Surrogate-model predictions

formula, functional, remark, work of separation [J/m²]
Zr₅Te₆ (11-20) (P-3m1)/PdTe (0001) (P6₃/mmc) stack, surrogate r2SCAN+rVV10, -, 1.98
I-4 Ni3P(110) on I4/mcm RbN3(001), surrogate r2SCAN+rVV10, this method failed a lab check: work of separation, 0.54
NbTe₂ (20-1) (C2/m)/GaN (111)A (F-43m) stack, surrogate r2SCAN+rVV10, this method failed a lab check: work of separation, 1.06
P-6m2 WN(10-12) on F-43m GaAs(100), surrogate r2SCAN+rVV10, this method failed a lab check: work of separation, 3.16
Pd(001) on MoC(10−11) (tungsten carbide structure), surrogate r2SCAN+rVV10, "this method has passed no lab check, and failed one on pairs that react", 4.33
InTe (111) (Fm-3m)/ScN (100) (Fm-3m) stack, surrogate r2SCAN+rVV10, this method failed a lab check: work of separation, 0.56
Ni (001)/HfSiO₄ (100) stack, surrogate r2SCAN+rVV10, this method failed a lab check: a work of adhesion's change between two substrates, 1.26
TiAl (101) (P4/mmm)/LuPd (100) (Pm-3m) stack, surrogate r2SCAN+rVV10, -, 3.13
I4/mcm Mo5Si3(101) on Pm-3m PrHg(111), surrogate r2SCAN+rVV10, -, 2.89
Fddd TiSi2(010) on Fm-3m Li2O(111), surrogate r2SCAN+rVV10, this method failed a lab check: work of separation, 0.45
NbRh₃ (111) (Pm-3m)/Ac₂O₃ (0001) (P-3m1) stack, surrogate r2SCAN+rVV10, this method failed a lab check: work of separation, 2.02
V₂B₃ (010) (Cmcm)/CaCl₂ (010) (Pnnm) stack, surrogate r2SCAN+rVV10, this method failed a lab check: work of separation, 0.86